Estimates, from a fitted model

# ML-estimated characteristic Debye temperature [K]; ML-estimated total thermal conductivity [W/(cm K)]
SrYAgS3 279, 0.014
Fe0.46Cu0.54 362, 0.79
Ti0.97As0.03 406, 0.16
NaNb4Co3N12 488, 0.08
YbAgTe2 162, 0.0080
KSc(MoO4)2 (C2/c) 297, 0.026
Yb3Sn4Si6 293, 0.23
NbGaPd2 (Fm-3m) 194, 0.10